Predictions of a model fitted to DFT for materials that may not exist

Calculations on amorphous Si95Sc5 oxide with ML-DFT-HSE06 (remark: a learned potential made the glass) yield an estimated gap with tail states of 6.26 eV.
With ML-DFT-r2SCAN, we obtain for amorphous Sb58Y30Ta12 oxide (remark: a learned potential made the glass) an estimated gap with tail states of 3.05 eV.
With ML-DFT-HSE06, we obtain for TiO2/Ta2O5-doped SiO2 glass (4.1 mol% TiO2 and 2 mol% Ta2O5) (remark: a learned potential made the glass) an estimated gap with tail states of 5.67 eV.
With ML-DFT-r2SCAN, we obtain for Si0.78Sc0.22OxNy glass (N/(N+O) = 0.39) (remark: a learned potential made the glass) an estimated gap with tail states of 3.11 eV.
Calculations on Si0.82Sr0.12Y0.06OxNy glass (N/(N+O) = 0.37) with ML-DFT-r2SCAN (remark: a learned potential made the glass) yield an estimated gap with tail states of 3.47 eV.
Calculations on Si0.43La0.38Sr0.19OxNy glass (N/(N+O) = 0.12) with ML-DFT-r2SCAN (remark: a learned potential made the glass) yield an estimated gap with tail states of 3.54 eV.
Calculations on La0.86Si0.14OxNy glass (N/(N+O) = 0.12) with ML-DFT-HSE06 (remark: a learned potential made the glass) yield an estimated gap with tail states of 3.89 eV.
With ML-DFT-r2SCAN, we obtain for Al2O3-SiO2-La2O3 glass (42.5 mol% SiO2 and 15 mol% La2O3, balance Al2O3) (remark: a learned potential made the glass) an estimated gap with tail states of 4.28 eV.
Calculations on Sb41Se19Te17Si13Ge10 glass with ML-r2SCAN+D3 (remark: a learned potential made the glass) yield an estimated energy gap excluding band tails of 1.12 eV.
With ML-DFT-HSE06, we obtain for SiO2-MgO-Sc2O3 glass (38.9 mol% MgO and 8.1 mol% Sc2O3, balance SiO2) (remark: a learned potential made the glass) an estimated gap with tail states of 5.56 eV.
Calculations on Ge79Si13Sb8 glass with ML-r2SCAN+D3 (remark: a learned potential made the glass) yield an estimated energy gap excluding band tails of 1.33 eV.
Calculations on La2O3/Ta2O5-doped SiO2 glass (17 mol% La2O3 and 4.2 mol% Ta2O5) with ML-DFT-HSE06 (remark: a learned potential made the glass) yield an estimated gap with tail states of 5.65 eV.
With ML-DFT-HSE06, we obtain for Te68Sb22Ge10 glass (remark: a learned potential made the glass) an estimated energy gap excluding band tails of 1.17 eV.
Calculations on amorphous Si86Rh14 oxynitride with 18% N with ML-DFT-r2SCAN (remark: a learned potential made the glass) yield an estimated gap with tail states of 2.59 eV.
Calculations on Y0.49Si0.28La0.23OxNy glass (N/(N+O) = 0.4) with ML-DFT-HSE06 (remark: a learned potential made the glass) yield an estimated gap with tail states of 3.67 eV.
With ML-DFT-HSE06, we obtain for La2O3-Al2O3-SiO2-TiO2 glass (32.8 mol% Al2O3, 20.2 mol% SiO2 and 11.8 mol% TiO2, balance La2O3) (remark: a learned potential made the glass) an estimated gap with tail states of 5.09 eV.
With ML-DFT-r2SCAN, we obtain for Si0.97Mg0.03OxNy glass (N/(N+O) = 0.15) (remark: a learned potential made the glass) an estimated gap with tail states of 4.06 eV.
With ML-DFT-r2SCAN, we obtain for TiO2-Ta2O5-La2O3-SiO2 glass (15.3 mol% Ta2O5, 7.4 mol% La2O3 and 4.9 mol% SiO2, balance TiO2) (remark: a learned potential made the glass) an estimated gap with tail states of 3.08 eV.
With ML-r2SCAN+D3, we obtain for Ga45Te23Sb17S15 glass (remark: a learned potential made the glass) an estimated energy gap excluding band tails of 1.42 eV.
Calculations on amorphous Al62Ge38 oxynitride with 34% N with ML-DFT-HSE06 (remark: a learned potential made the glass) yield an estimated gap with tail states of 3.78 eV.
Calculations on Al2O3-SiO2-Ta2O5 glass (29.1 mol% SiO2 and 9.4 mol% Ta2O5, balance Al2O3) with ML-DFT-r2SCAN (remark: a learned potential made the glass) yield an estimated gap with tail states of 4.05 eV.
With ML-DFT-r2SCAN, we obtain for SiO2-La2O3-Sc2O3-TiO2 glass (8.8 mol% La2O3, 8.2 mol% Sc2O3 and 8.2 mol% TiO2, balance SiO2) (remark: a learned potential made the glass) an estimated gap with tail states of 3.67 eV.
Calculations on Si0.57Lu0.29Al0.14OxNy glass (N/(N+O) = 0.3) with ML-DFT-r2SCAN (remark: a learned potential made the glass) yield an estimated gap with tail states of 3.50 eV.
With ML-r2SCAN+D3, we obtain for S57Ge37Se6 glass (remark: a learned potential made the glass) an estimated energy gap excluding band tails of 2.12 eV.
With ML-DFT-r2SCAN, we obtain for amorphous Al74Sc26 oxide (remark: a learned potential made the glass) an estimated gap with tail states of 4.17 eV.
With ML-DFT-HSE06, we obtain for Te46As38Se10Ge6 glass (remark: a learned potential made the glass) an estimated energy gap excluding band tails of 1.47 eV.
With ML-DFT-HSE06, we obtain for amorphous Si67Sc21La12 oxide (remark: a learned potential made the glass) an estimated gap with tail states of 5.74 eV.
With ML-DFT-r2SCAN, we obtain for La2O3-SiO2-Al2O3 glass (37.4 mol% SiO2 and 17.1 mol% Al2O3, balance La2O3) (remark: a learned potential made the glass) an estimated gap with tail states of 4.31 eV.
With ML-r2SCAN+D3, we obtain for S59Sb24Ge17 glass (remark: a learned potential made the glass) an estimated energy gap excluding band tails of 2.09 eV.
With ML-DFT-HSE06, we obtain for SiO2-Al2O3-MgO-Sc2O3 glass (22.8 mol% Al2O3, 21.5 mol% MgO and 3.8 mol% Sc2O3, balance SiO2) (remark: a learned potential made the glass) an estimated gap with tail states of 5.53 eV.
With ML-r2SCAN+D3, we obtain for Se79As11S5Si5 glass (remark: a learned potential made the glass) an estimated energy gap excluding band tails of 1.68 eV.
With ML-DFT-HSE06, we obtain for Ge43Te26Se19Sb12 glass (remark: a learned potential made the glass) an estimated energy gap excluding band tails of 1.35 eV.